Estimated by a model fitted to DFT

- beta-Ga2O3, single Ga vacancy and a single O interstitial on neighbouring sites: surrogate HSE06 association energy for v_Ga(+1) + O_i(0) → v_Ga–O_i(+1) 2.24 eV
- monoclinic HfO2 (P21/c), N interstitial as a nearest neighbour of La occupying one Hf site: ML-predicted HSE06 (remark: shallow levels aren't counted) energy of the +2/+1 transition above the valence band top 1.24 eV
- bixbyite Sc2O3, 1NN complex of a vacancy on the O sublattice with Ge at a site normally held by Sc: estimated HSE06 (remark: shallow levels aren't counted) thermodynamic charge transition level (-1/-2) from the valence band 5.03 eV
- hexagonal La2O3, C_O substitutional defect as a nearest neighbour of one F atom in place of a host O atom: ML-HSE06 (remark: shallow levels aren't counted) transition level below conduction band (0/-1) 1.98 eV